Cs₃KRb₂H₆S₆ in Pm, No. 6 | ML-r2SCAN+rVV10 | hole effective mass: 5.0 m_0
Sr4HgSn2 in R-3m | ML-r2SCAN meta-GGA | hole effective mass: 0.59 m_0
Nd₅As₂O₁₀Cl in C2/m, No. 12 | ML-r2SCAN meta-GGA | hole effective mass: 5.2 m_0
SrZnSiS₄ in P3₁, No. 144 | ML-r2SCAN+rVV10 | hole effective mass: 1.63 m_0